| Compound | Space group | Case | Theory | Result |
|---|---|---|---|---|
| KNaLiAgS2 | Ibam | - | ML-r2SCAN + SOC | conduction spin splitting coefficient α 0.0000 eV Å |
| MgSc2S4 thiospinel | - | missing S atom (V_S) | ML-r2SCAN+rVV10, against HSE06's band edges | defect's deepest level, from the nearer band edge 0.66 eV |
| La4Sb3 | R-3m | - | ML-r2SCAN+rVV10 | absorption of a small sphere in water (400 to 700 nm) 12.8 μm²/μm³ |
| Fr4Mn6In5Pb2O21 | R32 | - | ML-DFT (r2SCAN) | cohesive energy 4.44 eV/atom |
| AgRh3Mn4 | R-3m | - | ML-DFT (r2SCAN) | universal anisotropy index 0.55 |
| KYN4H8 | P4/mmm | - | ML-r2SCAN shifted to the HSE06 gap | refractive index at 589 nm 1.68 |
| Ca-terminated CaZrO3 (010) with an Os (0001) overlayer | - | - | ML-r2SCAN+rVV10 | spacing 2.33 Å |
| AlTcTi2 | P4/mmm | - | ML-DFT (r2SCAN) | daylight through a 10 nm film 13.2 % |
| Sr10Cu4P6Ir5Au5 | P-6m2 | - | ML-DFT (r2SCAN) | formation energy with spin-orbit coupling -0.80 eV/atom |
| Pd2Ni3Ge2 | C2/m | - | ML-DFT (r2SCAN) | sunlight absorbed by an opaque piece 38.8 % |
| Pt3Sr4C5 | C2/m | - | ML-DFT (r2SCAN) | transverse sound speed 1.98 km/s |
| Pu2YTl3Te6 | C2/m | at T = 300 K | ML-DFT (r2SCAN) | median lifetime (heat carriers) 12.1 ps |
| Ag2NiCu3Ga4Ca5 | C2 | - | ML-DFT (r2SCAN) | lowest plasma frequency 2.78 eV |
| Zn9NbMg2 | R-3m | - | ML-DFT (r2SCAN) | interband ε2 (0.75 eV) 47.9 |
| La3Ag4Au4 | Immm | - | ML-DFT (r2SCAN) | rms Fermi velocity 4.79 ×10⁵ m/s |
| CrLa2Te | Cmcm | - | ML-r2SCAN+rVV10 | spin polarisation of current -1 % |